Estimates from a network trained on simulations for possibly hypothetical materials.

* R-3m YOF(0001)/P21/c NdSe2(100) heterointerface: ML-r2SCAN+rVV10 with HSE06 band edges (remark: 4f levels left out) CBM of YOF relative to NdSe2 3.09 eV
* Amm2 BaTiO3(100)/Pbcn MgNb2O6(010) heterointerface, lattice match 2: ML-r2SCAN+rVV10 with HSE06 band edges CBM of BaTiO3 relative to MgNb2O6 -0.88 eV
* Fm-3m YN(100)/R3m MoS2(0001) heterointerface: ML-r2SCAN+rVV10 with HSE06 band edges CBM of YN relative to MoS2 0.37 eV
* Pnma Sb2S3(100) on R-3m Al4C3(0001): ML-r2SCAN+rVV10 with HSE06 band edges CBM of Sb2S3 relative to Al4C3 -1.42 eV
* Cmce BaB2Se6(001)/Fm-3m BaSe(100) heterointerface: ML-r2SCAN+rVV10 with HSE06 band edges CBM of BaB2Se6 relative to BaSe -0.84 eV
* Fm-3m Li2Se(110)/P42/mnm TiO2(100) heterointerface: ML-r2SCAN+rVV10 with HSE06 band edges CBM of Li2Se relative to TiO2 2.35 eV
* I-42d CuGaTe2(110) on P21/c As2Se3(010): ML-r2SCAN+rVV10 with HSE06 band edges CBM of CuGaTe2 relative to As2Se3 0.16 eV
* P63/mmc WS2(0001)/F-43m CdTe(100) heterointerface: ML-r2SCAN+rVV10 with HSE06 band edges CBM of WS2 relative to CdTe -0.21 eV
* Fm-3m SnTe(100) on F-43m GaAs(110): ML-r2SCAN+rVV10 with HSE06 band edges CBM of SnTe relative to GaAs -0.48 eV
* I4/mcm SrS2(100)/P63/mmc SrCuP(0001) heterointerface, lattice match 3: ML-r2SCAN+rVV10 with HSE06 band edges CBM of SrS2 relative to SrCuP 0.20 eV
* P42/mnm MgF2(110) on R3c LiNbO3(11-20): ML-r2SCAN+rVV10 with HSE06 band edges CBM of MgF2 relative to LiNbO3 2.61 eV
* I-42d CuPN2(110)/R-3m NaErS2(10-11) heterointerface, lattice match 2: ML-r2SCAN+rVV10 with HSE06 band edges (remark: 4f levels left out) CBM of CuPN2 relative to NaErS2 0.44 eV